crystal  functional  remark  unrelaxed work of separation [J/m²]
Ru3Lu/amorphous ZrO2 interface, interfacial oxygen 2 nm⁻²  ML-r2SCAN  a learned potential made the glass  3.8
Mo3Al on amorphous Al2O3 with 7 O/nm² between them  ML-r2SCAN  a learned potential made the glass  2.1
Sb3Hf on amorphous Al2O3  ML-r2SCAN  a learned potential made the glass  0.6
Hf3Nb/amorphous Al2O3 interface, interfacial oxygen 7 nm⁻²  ML-r2SCAN  a learned potential made the glass  2.5
crystalline Ti3Tl/amorphous HfO2 interface, interfacial oxygen 7 nm⁻²  ML-r2SCAN  a learned potential made the glass  3.3
largely disordered TcZr/amorphous Al2O3 interface  ML-r2SCAN  a learned potential made the glass  3.8
crystalline Sc3VN4 on amorphous ZrO2  ML-r2SCAN  a learned potential made the glass  2.1
crystalline Ti3HfN4/amorphous Al2O3 interface  ML-r2SCAN  a learned potential made the glass  1.4
crystalline Ti3Al/amorphous Al2O3 interface  ML-r2SCAN  a learned potential made the glass  3.6
largely disordered Re3Ca on amorphous SiO2  ML-r2SCAN  a learned potential made the glass  3.3
IrMg/amorphous HfO2 interface  ML-r2SCAN  a learned potential made the glass  2.7
Cr3Zr on amorphous ZrO2 with 2 O/nm² between them  ML-r2SCAN  a learned potential made the glass  3.7
crystalline Pt3Ni on amorphous Al2O3  ML-r2SCAN  a learned potential made the glass  1.2
RhTa/amorphous HfO2 interface  ML-r2SCAN  a learned potential made the glass  3.0
V3Pd/amorphous SiO2 interface  ML-r2SCAN  a learned potential made the glass  1.3
Fe3Y/amorphous HfSiO4 interface  ML-r2SCAN  a learned potential made the glass  2.3
crystalline HfNbC2/amorphous HfO2 interface, interfacial oxygen 7 nm⁻²  ML-r2SCAN  a learned potential made the glass  2.9
TcTi on amorphous HfO2  ML-r2SCAN  a learned potential made the glass  3.3
crystalline ZrTi/amorphous ZrO2 interface, interfacial oxygen 4.5 nm⁻²  ML-r2SCAN  a learned potential made the glass  4.0
IrPt/amorphous HfSiO4 interface, interfacial oxygen 7 nm⁻²  ML-r2SCAN  a learned potential made the glass  1.0
Ir3Zr/amorphous SiO2 interface  ML-r2SCAN  a learned potential made the glass  1.4
crystalline Zr3W/amorphous ZrO2 interface  ML-r2SCAN  a learned potential made the glass  4.2
largely disordered Rh3Cu/amorphous ZrO2 interface, interfacial oxygen 2 nm⁻²  ML-r2SCAN  a learned potential made the glass  1.9
crystalline TaZrC2/amorphous Al2O3 interface, interfacial oxygen 4.5 nm⁻²  ML-r2SCAN  a learned potential made the glass  2.5
ScTa on amorphous HfSiO4  ML-r2SCAN  a learned potential made the glass  3.1
Cu3Ta/amorphous HfO2 interface  ML-r2SCAN  a learned potential made the glass  1.5
crystalline Zr3TaN4/amorphous ZrO2 interface  ML-r2SCAN  a learned potential made the glass  2.0
crystalline CrFeN2 on amorphous Al2O3 with 4.5 O/nm² between them  ML-r2SCAN  a learned potential made the glass  2.7
largely disordered PbRe on amorphous ZrO2  ML-r2SCAN  a learned potential made the glass  0.5
LuTa/amorphous SiO2 interface  ML-r2SCAN  a learned potential made the glass  2.9
crystalline HfVN2/amorphous Al2O3 interface, interfacial oxygen 4.5 nm⁻²  ML-r2SCAN  a learned potential made the glass  3.9
NiPd on amorphous HfO2  ML-r2SCAN  a learned potential made the glass  1.6